ReBa2NaO6 (space group #80)
functional: ML-DFT (r2SCAN)
electronic contribution to the dielectric constant from r2SCAN: 4.15

(20-3) ordered Na0.5Li0.5S surface (space group #12)
functional: ML-DFT (r2SCAN)
surface formation energy: 0.30 J m⁻²